Estimates, from a fitted model

Each compound, then its ML-estimated formation enthalpy [eV per atom]
copper tin arsenide Cu6Sn9As4 is -0.06
Nb0.02Ni0.98 intermetallic is -0.02
Ag2 Ru1 S2 is -0.21
B1 Fe1 Mg2 O6 is -2.39
lanthanum aluminum oxide La2AlO9 [P6/mmm, No. 191] is -2.39
bismuth gallium selenide BiGa2Se4 is -0.61
KGa intermetallic is -0.18
terbium gadolinium hydride Tb2Gd3H15 is -0.62
N2 S1 is 0.67
manganese zinc oxide MnZn2O4 is -1.85
P1 S3 is -0.24
Rb2CeIn2Br11 is -1.58
TiSiO4 is -3.20
Ca2 F5 N1 Pb1 is -2.87
LaZrF7 [P21] is -4.18
barium sulphite is -2.48